Estimated by a model fitted to DFT

Compound & Space group & Case & Method & Remark & Result \\
\hline
MgO & Fm-3m & F-Ni pair (F_O–Ni_i) & estimated hybrid DFT (HSE06) & - & pairing energy (energy released on pairing) for neutral defects 0.63 eV \\
A-La2O3 & - & C-Ga pair (C_La–Ga_La) & surrogate hybrid DFT (HSE06) & - & pairing energy (energy released on pairing) for neutral defects 0.86 eV \\
monoclinic ZrO2 & P21/c & Mg on Zr's site next to S on O's site & surrogate hybrid DFT (HSE06) & - & pairing energy (energy released on pairing) for EF at midgap 0.76 eV \\
C & Fd-3m & Be-Li pair (Be_C–Li_i) & surrogate hybrid DFT (HSE06) & - & pairing energy (energy released on pairing) for (Be_C–Li_i)⁰ from Be_C⁻¹ + Li_i⁺¹ 2.87 eV \\
wurtzite AlN & P6_3mc & C-N pair (C_N–N_i) & ML-estimated hybrid DFT (HSE06) & shallow levels aren't counted & (-2/-1) CTL above the VBM 3.74 eV \\
diamond-cubic Ge & Fd-3m & Te-Ti pair (Te_Ge–Ti_Ge) & ML-estimated hybrid DFT (HSE06) & - & pairing energy (energy released on pairing) for (Te_Ge–Ti_Ge)⁺² from Te_Ge⁺² + Ti_Ge⁰ 0.27 eV \\
zinc-blende CdTe & - & In diffusing interstitially, q=+1 & ML-estimated DFT (r2SCAN) & - & migration barrier 0.85 eV \\
HfZrO4 & Pc & C-Cd pair (C_O–Cd_Zr), alloy in an ordered configuration & ML-predicted hybrid DFT (HSE06) & - & pairing energy (energy released on pairing) for (C_O–Cd_Zr)⁻² from C_O⁰ + Cd_Zr⁻² 0.71 eV \\
cubic Y2O3 & Ia-3 & Li on Y's site next to a vacancy of O & ML-predicted hybrid DFT (HSE06) & shallow levels aren't counted & (-1/0) CTL below the CBM 1.64 eV \\
HfO2 & Pca21 & Si on Hf's site next to interstitial N & surrogate hybrid DFT (HSE06) & shallow levels aren't counted & (-3/-1) CTL below the CBM 0.79 eV \\
β-Si3N4 & - & Ga-vacancy pair (Ga_Si–Vac_Si) & surrogate hybrid DFT (HSE06) & shallow levels aren't counted & (-4/-3) CTL above the VBM 3.52 eV \\
InGaZnO4 & P2/m & Ag-Ga pair (Ag_Ga–Ga_Zn), alloy in an ordered configuration & surrogate hybrid DFT (HSE06) & shallow levels aren't counted & (0/+1) CTL above the VBM 0.54 eV \\
β-Ga2O3 & C2/m & Sn on Ga's site next to interstitial Ga & surrogate hybrid DFT (HSE06) & - & pairing energy (energy released on pairing) for neutral defects -0.23 eV \\
α-quartz SiO2 & - & P-Sr pair (P_Si–Sr_Si) & ML-estimated hybrid DFT (HSE06) & shallow levels aren't counted & (0/+1) CTL above the VBM 1.66 eV \\
WSe2 & P63/mmc & Fe migration by the interstitial mechanism, bulk 2H, charge 0 & ML-hybrid DFT (HSE06) & - & migration barrier 1.07 eV \\
bixbyite In2O3 & Ia-3 & F on O's site next to Li on In's site & ML-estimated hybrid DFT (HSE06) & shallow levels aren't counted & (+1/+2) CTL below the CBM 2.38 eV \\